Estimates for ideal, clean interfaces

crystal & theory & remark & W_sep [J/m²] \\
\hline
rock-salt LiF(100)/cubic ZnAl₂O₄(100) stack & ML-predicted r2SCAN+rVV10 & - & 0.75 \\
orthorhombic CoB(001)/rhombohedral ScBO₃(101̄1) stack & ML-predicted r2SCAN+rVV10 & this method failed a lab check: work of separation & 1.07 \\
tetragonal Ta₂B(001)/monoclinic Sr₂Ru₃O₁₀(101̄) stack & ML-predicted r2SCAN+rVV10 & - & 5.97 \\
orthorhombic SrN₆(011)/perovskite PrScO₃(001) stack & ML-predicted r2SCAN+rVV10 & - & 1.25 \\
monoclinic MgWO₄(111̄)/tetragonal AgGaS₂(101) stack & ML-predicted r2SCAN+rVV10 & - & 0.46 \\
P63/mcm Hf5Si3(0001) on P-6m2 WC(11-20) & ML-predicted r2SCAN+rVV10 & - & 4.2 \\
monoclinic Co₂Al₉(001)/cubic InP(110) stack & ML-predicted r2SCAN+rVV10 & this method failed a lab check: work of separation & 1.56 \\
cubic FeNi₃(110)/rhombohedral PdCoO₂(011̄2) stack & ML-predicted r2SCAN+rVV10 & - & 2.88 \\